| Formula | Functional | Remark | Electron barrier [eV] |
|---|---|---|---|
| ZrNi contact to InGaP₂(110) | ML-r2SCAN with HSE06 band edges | this method failed a lab check | 0.8 |
| Ag₃Sb contact to AlN(0001) | ML-r2SCAN with HSE06 band edges | this method failed a lab check | 2.0 |
| TiAl contact to Si(110) | ML-r2SCAN with HSE06 band edges | this method failed a lab check | 0.3 |
| Be contact to 4H-SiC(0001̄) | ML-r2SCAN with HSE06 band edges | this method failed a lab check | 2.1 |
| TiC on Si(001), with segregated Pd | ML-r2SCAN with HSE06 band edges | this method failed a lab check | 0.4 |
| Hf₂Au contact to AlGaN₂(0001) | ML-r2SCAN with HSE06 band edges | this method failed a lab check | 1.4 |
| Er₃Si₅ contact to α-Ga₂O₃(0001) | ML-r2SCAN with HSE06 band edges | this method failed a lab check; 4f levels left out | 0.0 |
| TiAl₂ contact to O-terminated diamond(111) | ML-r2SCAN with HSE06 band edges | this method failed a lab check | 3.2 |
| HfN contact to GaP(100) | ML-r2SCAN with HSE06 band edges | this method failed a lab check | 1.1 |
| VN on SiGe(110) | ML-r2SCAN with HSE06 band edges | this method failed a lab check | 0.8 |
| TiSb₂ contact to AlGaSb₂(110) | ML-r2SCAN with HSE06 band edges | this method failed a lab check | 0.5 |
| Nb₃Pt contact to SiGe(100) | ML-r2SCAN with HSE06 band edges | this method failed a lab check | 0.6 |